Surrogate-model predictions

ML-estimated r²SCAN+rVV10 predicts that Fm-3m Ca(100) on Fm-3m Cu(100) has a work of separation W$_{sep}$ of 2 J/m².
ML-estimated r²SCAN+rVV10 gives BaO$_2$(001) (I4/mmm) grown on Sr$_2$ZnN$_2$(001) (I4/mmm) a work of separation W$_{sep}$ of 1.1 J/m².
ML-estimated r²SCAN+rVV10 gives Pm-3m MgPd(110) on P-3m1 SiTe2(0001) a work of separation W$_{sep}$ of 1.5 J/m².
ML-estimated r²SCAN+rVV10 predicts that P4/mmm Ba2Nb5O9(001) on Pm-3m TmIn3(100) has a work of separation W$_{sep}$ of 1.3 J/m².
ML-estimated r²SCAN+rVV10 predicts that Fm-3m K2PtCl6(100)/Pa-3 MgTe2(100) has a work of separation W$_{sep}$ of 0.3 J/m².
ML-estimated r²SCAN+rVV10 predicts that SrZrO$_3$(010) (Pnma) grown on CuAlTe$_2$(001) (I$\bar{4}$2d) has a work of separation W$_{sep}$ of 0.7 J/m².
ML-estimated r²SCAN+rVV10 gives TiC(100) (Fm$\bar{3}$m) grown on ZrRh$_3$(100) (Pm$\bar{3}$m) a work of separation W$_{sep}$ of 3.5 J/m².
ML-estimated r²SCAN+rVV10 gives PtCoO$_2$(01$\bar{1}$2) (R$\bar{3}$m) grown on CoSn(10$\bar{1}$0) (P6/mmm) a work of separation W$_{sep}$ of 2.2 J/m².
ML-estimated r²SCAN+rVV10 predicts that Ti$_3$O(0001) (P$\bar{3}$1c) grown on AlSb(100) (F$\bar{4}$3m) (remark: this method failed a lab check: work of separation) has a work of separation W$_{sep}$ of 2.8 J/m².
ML-estimated r²SCAN+rVV10 predicts that R-3m As(0001) on I41md NbP(001) has a work of separation W$_{sep}$ of 2.9 J/m².
ML-estimated r²SCAN+rVV10 gives P63/mmc Ti2GaN(0001) on P63/mmc NbSe2(0001) a work of separation W$_{sep}$ of 3.1 J/m².
ML-estimated r²SCAN+rVV10 predicts that InNbO$_4$(110) (P2/c) grown on K$_3$OI(100) (Pm$\bar{3}$m) has a work of separation W$_{sep}$ of 1.6 J/m².
ML-estimated r²SCAN+rVV10 predicts that ZrO$_2$(101) (P4$_2$/nmc) grown on GaSe(0001) (P6$_3$/mmc) has a work of separation W$_{sep}$ of 0.5 J/m².
ML-estimated r²SCAN+rVV10 gives TiAl$_3$(001) (I4/mmm) grown on ScGe(111) (Cmcm) a work of separation W$_{sep}$ of 2.5 J/m².